Machine-learning estimates for possibly hypothetical materials (not simulated directly):

ML-DFT-r2SCAN predicts that a crystalline Rh3AlC4 gate electrode on a-HfO2 (remark: a learned potential made the glass) has a work of separation with slabs frozen at the interface geometry of 2.3 J/m2.